Surrogate-model predictions:

We ran ML-r²SCAN+U and HSE06 on BaSr2ZnO5 (No. 140) and found that its strongest infrared line's intensity is 1044 km/mol.